Estimates for ideal, clean interfaces

{"compound": "WC(10-10) (P-6m2)/LaOBr(001) (P4/nmm) interface", "method": "ML-r2SCAN+rVV10", "remark": "this method failed a lab check: work of separation", "work of separation W_sep [J/m^2]": 0.25}
{"compound": "Nb2AlC(10-10) (P6_3/mmc)/Al(100) (Fm-3m) interface", "method": "ML-r2SCAN+rVV10", "work of separation W_sep [J/m^2]": 2.36}
{"compound": "I41md TaAs(001) on I4/mcm Hf2Si(001)", "method": "ML-r2SCAN+rVV10", "work of separation W_sep [J/m^2]": 5.19}
{"compound": "CrB-structured TaB(111) with a Sr(001) overlayer", "method": "ML-r2SCAN+rVV10", "remark": "this method has passed no lab check, and failed one on pairs that react", "work of separation W_sep [J/m^2]": 1.84}
{"compound": "MgIn2S4(100) (Fd-3m)/ZnS(100) (F-43m) interface", "method": "ML-r2SCAN+rVV10", "work of separation W_sep [J/m^2]": 1.77}
{"compound": "Sr2Nb5O9(001) (P4/mmm)/AgCuS(100) (Cmcm) interface", "method": "ML-r2SCAN+rVV10", "remark": "this method failed a lab check: work of separation", "work of separation W_sep [J/m^2]": 1.16}
{"compound": "Pm(0001) (P6_3/mmc)/Hf(0001) (P6_3/mmc) interface", "method": "ML-r2SCAN+rVV10", "work of separation W_sep [J/m^2]": 2.79}
{"compound": "niobium monoxide-structured NbO(110) with a Cu(001) overlayer", "method": "ML-r2SCAN+rVV10", "remark": "this method has passed no lab check, and failed one on pairs that react", "work of separation W_sep [J/m^2]": 2.61}
{"compound": "PdCu3(110) (Pm-3m)/CrN(100) (Fm-3m) interface", "method": "ML-r2SCAN+rVV10", "remark": "this method failed a lab check: work of separation", "work of separation W_sep [J/m^2]": 2.12}
{"compound": "P6422 TaSi2(10-10) on I-42d CuInSe2(110)", "method": "ML-r2SCAN+rVV10", "remark": "this method failed a lab check: work of separation", "work of separation W_sep [J/m^2]": 1.71}
{"compound": "Fm-3m CrN(100) on Pmmm KAuO2(010)", "method": "ML-r2SCAN+rVV10", "work of separation W_sep [J/m^2]": 0.42}
{"compound": "SiO2(001) (I-42d)/ZnAl2S4(100) (Fd-3m) interface", "method": "ML-r2SCAN+rVV10", "work of separation W_sep [J/m^2]": 2.07}
{"compound": "CdP2(100) (Pna2_1)/Ca4Sb2O(001) (I4/mmm) interface", "method": "ML-r2SCAN+rVV10", "work of separation W_sep [J/m^2]": 0.61}
{"compound": "Zr3Al3C5(0001) (P6_3/mmc)/TiO2(110) (P4_2/mnm) interface", "method": "ML-r2SCAN+rVV10", "remark": "this method failed a lab check: work of separation", "work of separation W_sep [J/m^2]": 2.1}
{"compound": "Ir(110) (Fm-3m)/ZrTe2(0001) (P-3m1) interface", "method": "ML-r2SCAN+rVV10", "work of separation W_sep [J/m^2]": 1.86}
{"compound": "P63/mmc Cd(0001) on P63/mmc Pt2Si3(0001)", "method": "ML-r2SCAN+rVV10", "work of separation W_sep [J/m^2]": 1.68}
{"compound": "B13C2(0001) (R-3m)/Nb4AlC3(0001) (P6_3/mmc) interface", "method": "ML-r2SCAN+rVV10", "work of separation W_sep [J/m^2]": 5.18}
{"compound": "Nb3Si(100) (P4_2/n)/MoGe2(101) (Pnma) interface", "method": "ML-r2SCAN+rVV10", "work of separation W_sep [J/m^2]": 3.65}
{"compound": "MgB2(10-10) (P6/mmm)/HfN(100) (Fm-3m) interface", "method": "ML-r2SCAN+rVV10", "work of separation W_sep [J/m^2]": 3.39}
{"compound": "Li2CN2(101) (I4/mmm)/MgF2(101) (P4_2/mnm) interface", "method": "ML-r2SCAN+rVV10", "work of separation W_sep [J/m^2]": 0.77}
{"compound": "Ta3B2(110) (P4/mbm)/Mo3B2(110) (P4/mbm) interface", "method": "ML-r2SCAN+rVV10", "work of separation W_sep [J/m^2]": 7.66}
{"compound": "Pd3Sn(100) (Pm-3m)/InGaN2(010) (Pmc2_1) [wurtzite (10-10)] interface", "method": "ML-r2SCAN+rVV10", "remark": "this method failed a lab check: work of separation", "work of separation W_sep [J/m^2]": 2.45}
{"compound": "ScSe(100) (Fm-3m)/Zr2Ni(110) (I4/mcm) interface", "method": "ML-r2SCAN+rVV10", "work of separation W_sep [J/m^2]": 1.88}
{"compound": "Pt3Ge2(001) (Pnma)/BiCuS2(001) (Pnma) interface", "method": "ML-r2SCAN+rVV10", "remark": "this method failed a lab check: work of separation", "work of separation W_sep [J/m^2]": 0.82}
{"compound": "HfIr3(111) (Pm-3m)/NdBO3(011) (Pnma) interface", "method": "ML-r2SCAN+rVV10", "remark": "this method failed a lab check: work of separation", "work of separation W_sep [J/m^2]": 1.52}
{"compound": "SrMoO4(001) (I4_1/a)/NiWO4(120) (P2/c) interface", "method": "ML-r2SCAN+rVV10", "work of separation W_sep [J/m^2]": 0.82}
{"compound": "NiSb(10-10) (P6_3/mmc)/Ba4Sb2O(101) (I4/mmm) interface", "method": "ML-r2SCAN+rVV10", "remark": "this method failed a lab check: work of separation", "work of separation W_sep [J/m^2]": 0.98}
{"compound": "Sr2B2O5(100) (P2_1/c)/ZnCN2(110) (I-42d) interface", "method": "ML-r2SCAN+rVV10", "work of separation W_sep [J/m^2]": 0.98}
{"compound": "K2NiF4-structured Sr2TiO4(001) with a Pt3Sn(111) overlayer", "method": "ML-r2SCAN+rVV10", "remark": "this method failed a lab check: a work of adhesion's change between two substrates", "work of separation W_sep [J/m^2]": 1.04}
{"compound": "Fd-3m Ca2Ta2O7(110) on Pnma YAlO3(100)", "method": "ML-r2SCAN+rVV10", "work of separation W_sep [J/m^2]": 1.3}
{"compound": "Fm-3m LaH2(111) on P213 PtAl(111)", "method": "ML-r2SCAN+rVV10", "work of separation W_sep [J/m^2]": 3.06}
{"compound": "Ta(111) (Im-3m)/Er(0001) (P6_3/mmc) interface", "method": "ML-r2SCAN+rVV10", "work of separation W_sep [J/m^2]": 3.39}